Machine-learning estimates, not calculations

We ran ML-estimated r2SCAN+rVV10 on a R-3m Pt3Te4 (0001)/R-3m MgCN2 (01-12) junction (remark: this method failed a lab check: work of separation) and found that its work of separation (WoS) is 0.3 J/m^2. When a R-3c CaCO3 (10-11)/P2_1 HfZrO4 (102) [ferroelectric hafnia (210)] junction is calculated with ML-estimated r2SCAN+rVV10, the work of separation (WoS) is 1.34 J/m^2. When C2/c ZrMo2O8(001) on I41/amd LuVO4(100) is calculated with ML-estimated r2SCAN+rVV10, the work of separation (WoS) is 0.64 J/m^2. We ran ML-estimated r2SCAN+rVV10 on Fm-3m Pt(100) on P4/mmm Ba2Nb5O9(001) and found that its work of separation (WoS) is 2.22 J/m^2. We ran ML-estimated r2SCAN+rVV10 on R-3m Bi4Se3(0001) on Pm-3m Pd3Sn(111) and found that its work of separation (WoS) is 1.09 J/m^2. We ran ML-estimated r2SCAN+rVV10 on a Pnnm Bi2O2S (021)/R-3m Ba2PCl (0001) junction and found that its work of separation (WoS) is 0.33 J/m^2. When a P6/mmm AlB2 (0001)/Fm-3m Cu (110) junction is calculated with ML-estimated r2SCAN+rVV10, the work of separation (WoS) is 3.26 J/m^2. We ran ML-estimated r2SCAN+rVV10 on a Fm-3m CaF2 (111)/Fm-3m LiBr (110) junction and found that its work of separation (WoS) is 0.34 J/m^2. We ran ML-estimated r2SCAN+rVV10 on a Pm-3m TbZn (110)/Cmcm VB (010) junction and found that its work of separation (WoS) is 3.74 J/m^2. When a P-6m2 WC (10-10)/R-3m KPrO2 (10-14) junction is calculated with ML-estimated r2SCAN+rVV10 (remark: this method failed a lab check: work of separation), the work of separation (WoS) is 0.96 J/m^2. We ran ML-estimated r2SCAN+rVV10 on Ba (110) on ZrN (110) (remark: this method has passed no lab check, and failed one on pairs that react) and found that its interfacial cleavage energy is 2.04 J/m^2. When a Pm-3m HfRu (110)/R-3c Ga2O3 (10-11) junction is calculated with ML-estimated r2SCAN+rVV10 (remark: this method failed a lab check: work of separation), the work of separation (WoS) is 3.27 J/m^2. We ran ML-estimated r2SCAN+rVV10 on an I4/mmm MoSi2 (001)/Pnma IrSi (101) junction and found that its work of separation (WoS) is 3.3 J/m^2. We ran ML-estimated r2SCAN+rVV10 on a Pm-3m MgPd (100)/Pnnm CuSe2 (101) junction and found that its work of separation (WoS) is 2.26 J/m^2. When a P4_2/mnm RuO2 (100)/Pbcn W2C (101) junction is calculated with ML-estimated r2SCAN+rVV10, the work of separation (WoS) is 4.18 J/m^2. When P63/mmc Re(10-11) on Fddd TiSi2(010) is calculated with ML-estimated r2SCAN+rVV10, the work of separation (WoS) is 4.74 J/m^2. We ran ML-estimated r2SCAN+rVV10 on an I4_1/amd Zr9S2 (101)/Im-3m Mo (110) junction and found that its work of separation (WoS) is 3.93 J/m^2. When a Pm-3n Cr3Si (110)/Pnma TiSi (001) junction is calculated with ML-estimated r2SCAN+rVV10, the work of separation (WoS) is 4.57 J/m^2. We ran ML-estimated r2SCAN+rVV10 on P42/mnm MoO2(001) on Pca21 HfO2(100) (remark: this method failed a lab check: work of separation) and found that its work of separation (WoS) is 3.31 J/m^2. We ran ML-estimated r2SCAN+rVV10 on a Cmcm ZrSi2 (021)/Cmcm La3TaO7 (001) junction (remark: this method failed a lab check: work of separation) and found that its work of separation (WoS) is 1.06 J/m^2. When a Pm-3m MgAu (110)/I-4 Zr3Te (110) junction is calculated with ML-estimated r2SCAN+rVV10, the work of separation (WoS) is 2.72 J/m^2. We ran ML-estimated r2SCAN+rVV10 on an I4/mmm Mn2Au (110)/Pm-3m FeNi3 (100) junction and found that its work of separation (WoS) is 3.87 J/m^2. We ran ML-estimated r2SCAN+rVV10 on a Fm-3m TbN (100)/P2_13 RuSi (100) junction and found that its work of separation (WoS) is 2.75 J/m^2. When an I4/m Ti4O5 (101)/R-3m RbLaO2 (0001) junction is calculated with ML-estimated r2SCAN+rVV10 (remark: this method failed a lab check: work of separation), the work of separation (WoS) is 0.43 J/m^2.